Estimates for ideal, clean interfaces

ML-r²SCAN+rVV10 predicts that PtTe₂(0001) on a hexagonal NbN(101̄0) substrate has a work of separation of 0.47 J/m2.

ML-r²SCAN+rVV10 predicts that P63/mmc YSF(10-10) on P4mm PbTiO3(100) has a work of separation of 0.55 J/m2.

ML-r²SCAN+rVV10 gives Im-3m Ir3Ge7(110) on Pm-3m BaZrO3(110) (remark: this method failed a lab check: work of separation) a work of separation of 1.36 J/m2.

ML-r²SCAN+rVV10 predicts that CoAl(110)/CoSi(001) (remark: this method has passed no lab check, and failed one on pairs that react) has a work of separation of 3.6 J/m2.

ML-r²SCAN+rVV10 gives VH₂(111) on a CdP₂(110) substrate (remark: this method failed a lab check: work of separation) a work of separation of 0.77 J/m2.

ML-r²SCAN+rVV10 gives Fm-3m CoSi2(111) on Immm Na2PtO2(010) (remark: this method failed a lab check: work of separation) a work of separation of 1.41 J/m2.

ML-r²SCAN+rVV10 gives MgSe(100) on a Na₃AgO₂(001) substrate a work of separation of 0.47 J/m2.

ML-r²SCAN+rVV10 predicts that CuAu₃(100) on a ScPd₃(100) substrate has a work of separation of 3.98 J/m2.

ML-r²SCAN+rVV10 predicts that Ir₃Ge₇(110) on a ZrH₂(101) substrate has a work of separation of 2.1 J/m2.

ML-r²SCAN+rVV10 predicts that cubic TaN(100) on a LiZn(100) substrate has a work of separation of 2.1 J/m2.

ML-r²SCAN+rVV10 predicts that ZrC(100) on a ScGe(111) substrate has a work of separation of 1.9 J/m2.

ML-r²SCAN+rVV10 gives NbAu₂(112̄0) on a RhSi(110) substrate a work of separation of 3.42 J/m2.

ML-r²SCAN+rVV10 predicts that ScNbO₄(010) on an Y₂Ti₂O₇(100) substrate has a work of separation of 1.47 J/m2.

ML-r²SCAN+rVV10 gives Zr(0001) on an AuSn(101̄0) substrate a work of separation of 2.87 J/m2.

ML-r²SCAN+rVV10 predicts that In(101) on a NbSi₂(0001) substrate has a work of separation of 1.82 J/m2.

ML-r²SCAN+rVV10 gives P-62m TaN(10-10) on F-43m VFeSb(110) (remark: this method failed a lab check: work of separation) a work of separation of 3.26 J/m2.

ML-r²SCAN+rVV10 gives P-3m1 Ta2C(01-11) on Pm-3m CoAl(100) a work of separation of 5.14 J/m2.

ML-r²SCAN+rVV10 gives Hf(101̄0) on a RbF(100) substrate (remark: this method failed a lab check: work of separation) a work of separation of 0.97 J/m2.

ML-r²SCAN+rVV10 gives Fm-3m Mg2Ge(111) on R3m KBrO3(11-20) a work of separation of 0.91 J/m2.

ML-r²SCAN+rVV10 gives LiZnP(110) on a CuGaSe₂(101) substrate a work of separation of 0.66 J/m2.

ML-r²SCAN+rVV10 predicts that Cu₃Al(100) on a Ni(110) substrate has a work of separation of 3.65 J/m2.

ML-r²SCAN+rVV10 predicts that TaAs₂(201̄) on a hexagonal NbN(101̄1) substrate has a work of separation of 3.36 J/m2.

ML-r²SCAN+rVV10 gives HoRh(110) on a MoSe₂(0001) substrate (remark: this method failed a lab check: work of separation) a work of separation of 1.22 J/m2.

ML-r²SCAN+rVV10 predicts that MoSi₂(101) on a hexagonal C(0001) substrate has a work of separation of 0.38 J/m2.